Approximate values: calculated results with some random noise added.

Approximate r2SCAN+rVV10 with HSE06 band edges | tetragonal magnesium silicon arsenide (101) with a tetragonal titanium aluminide (110) overlayer (remark: this method failed a lab check: a barrier's change between two metals on one substrate) | electron injection barrier | 1.13 eV
According to approximate r2SCAN with HSE06 band edges, the electron injection barrier for O-terminated diamond(001) with a PdIn overlayer (remark: this method failed its lab check) equals 3.18 eV.
Next is tantalum(110) in contact with aluminum fluoride (10−10), where approximate r2SCAN+rVV10 with HSE06 band edges puts the electron injection barrier at 3.20 eV.
Based on approximate r2SCAN with HSE06 band edges, the electron injection barrier for β-Ga2O3(001) with a silver overlayer (remark: this method failed its lab check) is estimated at 1.2 eV.
For a system consisting of rhombohedral GST124(0001) with an orthorhombic AuSn4(001) overlayer (remark: this method failed a lab check: a barrier's change between two metals on one substrate), the approximate r2SCAN+rVV10 with HSE06 band edges electron injection barrier is -0.18 eV.
[approximate r2SCAN with HSE06 band edges] The electron injection barrier for Sr5Si3 on Si(110), with segregated Pt (remark: this method failed its lab check) is about 0.5 eV.
For the electron injection barrier of beryllium telluride (110) with an YIn3 overlayer (remark: this method failed its lab check), approximate r2SCAN with HSE06 band edges yields 1.67 eV.
The electron injection barrier obtained with approximate r2SCAN+rVV10 with HSE06 band edges for P63/mmc Hf(10-10) on I4/m Ga2Te5(100) (remark: this method failed a lab check: a barrier's change between two metals on one substrate) is 0.64 eV.
This section concerns IrSi on Si(001), with segregated Se (remark: this method failed its lab check), whose electron injection barrier in approximate r2SCAN with HSE06 band edges is about 0.6 eV.
In the case of cobalt aluminide (110) in contact with polar orthorhombic hafnia-structured hafnium oxide (100), the electron injection barrier from approximate r2SCAN+rVV10 with HSE06 band edges is about 2.35 eV.
In the case of cubic titanium nickel tin (100) with a CsCl-type PrMg(100) overlayer (remark: this method failed a lab check: a barrier's change between two metals on one substrate; 4f levels left out), the electron injection barrier from approximate r2SCAN+rVV10 with HSE06 band edges is about 0.1 eV.
At the approximate r2SCAN+rVV10 with HSE06 band edges level, the electron injection barrier for P21/c MoO2(100) on Pbam PbZrO3(011) (remark: this method failed a lab check: a barrier's change between two metals on one substrate) is 1.2 eV.
The approximate r2SCAN with HSE06 band edges prediction for the electron injection barrier of ScCo on CdS(10-10) (remark: this method failed its lab check) is about 0.1 eV.
Within the approximate r2SCAN+rVV10 with HSE06 band edges approximation, the electron injection barrier for Pt3Sn(111) in contact with cadmium fluoride (111) takes the value 0.9 eV.
